Estimates for ideal, clean interfaces

Within ML-estimated r2SCAN+rVV10, face-centered cubic Rh(111) grown on trirutile ZnSb<sub>2</sub>O<sub>6</sub>(100) (remark: this method failed a lab check: work of separation) is found to have a work of separation W<sub>sep</sub> of 1.87 J/m2. Within ML-estimated r2SCAN+rVV10, orthorhombic ScGe<sub>2</sub>(021) grown on Mn5Si3-type Ti<sub>5</sub>Si<sub>3</sub>(10-11) is found to have a work of separation W<sub>sep</sub> of 2.93 J/m2. Pm-3m LaZn(110) on P4/mbm Mo3B2(100) was studied in ML-estimated r2SCAN+rVV10, where its work of separation W<sub>sep</sub> equals 3.31 J/m2. NiAs-type RhTe(10-10) grown on cubic Ni<sub>3</sub>Ge(110) was studied in ML-estimated r2SCAN+rVV10, where its work of separation W<sub>sep</sub> equals 2.32 J/m2.